This document contains no calculations or measurements, only machine-learned estimates of what each named method would give. Some random noise has been added.

Result for a film of Ba (110) on bixbyite-type Sc2O3 (110) with 3/4 ML of manganese at the interface (remark: this method failed a lab check: a work of adhesion's change between two substrates), surrogate r²SCAN+rVV10 level, work of separation (relaxed, with the impurity staying on whichever surface gives the lower energy): 0.9 J m⁻².
Surrogate HSE06 interstitial detachment energy (cost of moving the added interstitial far from the cluster, all species neutral) for diamond-cubic germanium containing interstitial cobalt attached to a vacancy with one Al on neighbouring lattice sites: 2.92 eV.
For substitutional arsenic on the Si site at the WGe2/Si (001) interface (remark: an idealized interface), we find the surrogate r2SCAN best-site segregation energy to be -0.5 eV.
Entry for As on O's site next to interstitial H in alpha-SnO (P4/nmm): surrogate HSE06 binding energy (positive if they attract) (between neutral defects) = about 1.2 eV.
Based on surrogate r²SCAN+rVV10, the relaxed separation energy per unit area for an overlayer of Pd (001) on HfO2 (111) (baddeleyite type) with 0.92 ML of fluorine at the buried interface (remark: this method failed a lab check: a work of adhesion's change between two substrates) is estimated at 1.4 J m⁻².
Density functional theory with surrogate r2SCAN puts the dopant segregation energy (positive if the dopant prefers the semiconductor interior to every interface site) for the Al_i defect sitting between the V3Ge (relaxed from COD 1538974) film and the SiGe (001) surface (remark: an idealized interface) at about -2.5 eV.
The surrogate r²SCAN+rVV10 result for the relaxed interfacial work of separation of the NiAl (110)/anti-rutile-type Ti2N (110) interface after the addition of 0.25 ML of hydrogen (remark: this method has passed no lab check, and failed one on pairs that react) is 2.02 J m⁻².
Evaluating the binding energy (positive = bound) for neutral pair from neutral constituents for the Sc-Mn pair (Sc_Cd–Mn_i) in zinc blende CdTe with surrogate HSE06 gives about 0.5 eV.
Note on an extra zirconium atom between lattice sites at the interface of Si (001) with an overlayer of Cr (remark: an idealized interface): interfacial segregation energy with surrogate r2SCAN is -3.2 eV.
The bulk-to-interface transfer energy (dopant energy at the best interface site minus that in the semiconductor) for an interface between Mo2C and Si (110) containing a single hydrogen interstitial (remark: an idealized interface), according to surrogate r2SCAN, is about -1.3 eV.
Method: surrogate HSE06; property: binding energy E$_b$ (positive = bound) for neutral defects; structure: sodium on the silicon site complexed with interstitial sulfur in zinc-blende Si$_{0.5}$Ge$_{0.5}$ (alloy with ordered site occupancy); value: 2.2 eV.
In the case of the $\mathrm{S_{O}}$–$\mathrm{F_{i}}$ pair in rock-salt MgO, the complex binding energy (positive = bound) for neutral defects from surrogate HSE06 is about 0.6 eV.
Our surrogate HSE06 estimate of the pairing energy for neutral defects (energy released on pairing) for the (O_P–Na_i) defect complex in InP is about 0.58 eV.
Our surrogate r2SCAN estimate of the segregation energy (negative when the best interface site is more stable than a site inside the semiconductor) for interstitial nickel located at the Si (111)/Rh boundary (remark: an idealized interface) is -2.02 eV.
